BeFeMnTi in F-43m | ML-r²SCAN | compression modulus 125 GPa
SnSc4SiN in Cmcm | ML-LDA | compression modulus 105 GPa
Hf3Zr21Te8P4 in I4/m | ML-r2SCAN+rVV10 | compression modulus 113 GPa
TiCo6InBe in F-43m | ML-r²SCAN | compression modulus 167 GPa
CoVGa2 in Fm-3m | ML-r²SCAN | compression modulus 143 GPa
Ti8Nb3SbO26 in P1 | ML-r²SCAN | compression modulus 185 GPa
SiBAs in P21/c | ML-r²SCAN | compression modulus 105 GPa
WAcO4Cl in C2/m | ML-r²SCAN | compression modulus 62 GPa
Ba4Os2AuZn in P-6m2 | ML-r2SCAN+rVV10 | compression modulus 21.6 GPa
Sc3Zn4Si6Ni4 in C2/m | ML-PBEsol | compression modulus 131 GPa
HgNi2Mg7 in I4/mmm | ML-r2SCAN+rVV10 | compression modulus 57 GPa
B2ZnO4 in I41/amd | ML-r²SCAN | compression modulus 207 GPa
Li3Mg4O7 in R-3 | ML-r2SCAN+U | compression modulus 114 GPa
Co3Nd2SrTeO11 in R3 | ML-r2SCAN+U | compression modulus 154 GPa
ZnCuPdMg in Pmmm | ML-r²SCAN | compression modulus 116 GPa
La3O4At in P4/mmm | ML-r2SCAN+rVV10 | compression modulus 61 GPa
Cu3TiF12 in P-1 | ML-r²SCAN | compression modulus 36.7 GPa
Sc3Gd5O12 in C2/c | ML-r²SCAN | compression modulus 147 GPa
CaYAlO4 in I4mm | ML-r²SCAN | compression modulus 181 GPa
CuNi3Co in R3m | ML-PBEsol | compression modulus 222 GPa
Al3PtTa2 in R-3m | ML-r²SCAN | compression modulus 198 GPa
CuAl2MnTi4 in Pmmm | ML-r²SCAN | compression modulus 124 GPa
La3NiPd in P21/m | ML-r²SCAN | compression modulus 43.7 GPa
Ba2Ni(CN)4·3H2O in P-1 | ML-r²SCAN | compression modulus 29.0 GPa